CuB2S4O16 in P-1 / ML-r²SCAN / maximum local magnetic moment 0.72 μ_B
AgGaSe2 in Cmcm, Se vacancy / ML-DD-RSH-CAM (remark: further charges may be stable) / (-/0) CTL below the CBM 0.33 eV